Surrogate-model predictions

Q: What does ML-predicted r²SCAN+rVV10 give for a film of TaN(10-11) (P-62m) on HfB12(100)?
A: The work of separation per unit area is 3.55 J/m^2.

Q: What does ML-predicted r²SCAN+rVV10 give for a film of V2AlC(0001) on V3Sn(100)?
A: The work of separation per unit area is 4.61 J/m^2.

Q: What does ML-predicted r²SCAN+rVV10 give for a film of TaMoN(001) on Pd(110)?
A: The work of separation per unit area is 2.7 J/m^2.

Task: estimate the ML-predicted r²SCAN+rVV10 result for P63/mmc Cr2AlC(10-10) on P-3m1 Ge2Sb2Te5(0001) (remark: this method failed a lab check: work of separation).
Answer: work of separation per unit area 0.76 J/m^2